Surrogate-model predictions

Be(0001) on SiO2(101) (α-cristobalite structure) by surrogate r²SCAN+rVV10 (remark: this method failed a lab check: a work of adhesion's change between two substrates) → work of separation 0.27 J/m²
FePt(100) (P4/mmm)/TaN(10-11) (P-62m) junction by surrogate r²SCAN+rVV10 → work of separation 3.38 J/m²
Pt(100) (Fm-3m)/ZnSnO3(11-20) (R3c) junction by surrogate r²SCAN+rVV10 (remark: this method failed a lab check: work of separation) → work of separation 1.86 J/m²
Ni3N(10-11) (P6322)/La2Pd2O5(100) (P42/m) junction by surrogate r²SCAN+rVV10 (remark: this method failed a lab check: work of separation) → work of separation 1.79 J/m²
Cmcm ZrSi2(010) on Pnma Ir3Si4(100) by surrogate r²SCAN+rVV10 → work of separation 3.6 J/m²
R-3m RbLaSe2(0001) on R-3m RbLuO2(10-14) by surrogate r²SCAN+rVV10 → work of separation 0.42 J/m²
Ru2B3(10-12) (P63/mmc)/MoB2(10-11) (R-3m) junction by surrogate r²SCAN+rVV10 → work of separation 5.11 J/m²
AgCuS(110) (Cmcm)/PbS(110) (Fm-3m) junction by surrogate r²SCAN+rVV10 → work of separation 0.72 J/m²
LaCu2(0001) (P6/mmm)/Tb2O2Te(101) (I4/mmm) junction by surrogate r²SCAN+rVV10 (remark: this method failed a lab check: work of separation) → work of separation 1.63 J/m²
Pm-3m AuZn(111) on Im-3m W(110) by surrogate r²SCAN+rVV10 → work of separation 3.53 J/m²
TaN-ended ε-Fe2N-type Ta2N(10−11) with a Sb(0001) overlayer by surrogate r²SCAN+rVV10 (remark: this method has passed no lab check, and failed one on pairs that react) → work of separation 1.48 J/m²
Sr-ended cubic perovskite-type SrMoO3(001) with a Fe(110) overlayer by surrogate r²SCAN+rVV10 (remark: this method has passed no lab check, and failed one on pairs that react) → work of separation 1.39 J/m²